ML estimates for known or invented materials.

## YCuO2 [R-3m, rhombohedral], (01-15) face, from the bulk band edges
ML-r2SCAN meta-GGA results
ionization potential: 4.7 eV

## Si2CO2 [R3m, rhombohedral], (11-20) face, from the bulk band edges
ML-HSE06 hybrid DFT results
ionization potential: 7.2 eV

## BaMo2SeO9 [P21], (111) surface, from the bulk band edges
ML-HSE06 hybrid DFT results
ionization potential: 8.5 eV

## KSn6Se3NH2Cl2 [P-1, triclinic], (201) face, from the bulk band edges
ML-r²SCAN+rVV10 results
ionization potential: 4.6 eV

## Li2Si2O5 [Ccc2], (010) surface, from the bulk band edges
ML-r2SCAN meta-GGA results
ionization potential: 6.9 eV

## GeAs2S6 [R3], (3-2-12) surface, from the bulk band edges
ML-HSE06 hybrid DFT results
ionization potential: 6.6 eV

## Sr2NiTeO6 [P21/c], (010) surface, from the bulk band edges
ML-r2SCAN meta-GGA results
ionization potential: 6.6 eV

## Fe3RuO6 [P1, triclinic], (10-1) face, from the bulk band edges
ML-HSE06 hybrid DFT results
ionization potential: 5.8 eV

## Y2Mn2O7 [P-1, triclinic], (010) face, from the bulk band edges
ML-HSE06 hybrid DFT results
ionization potential: 6.7 eV

## BeSc2S4 [Pnma, orthorhombic], (100) face, from the bulk band edges
ML-HSE06 hybrid DFT results
ionization potential: 6.8 eV

## ZnMn2O4 [Cm, monoclinic], (112) face, from the bulk band edges
ML-r²SCAN+U results
ionization potential: 5.3 eV

## Zn4BeS5 [I-4m2, tetragonal], (100) face, from the bulk band edges
ML-HSE06 hybrid DFT results
ionization potential: 6.7 eV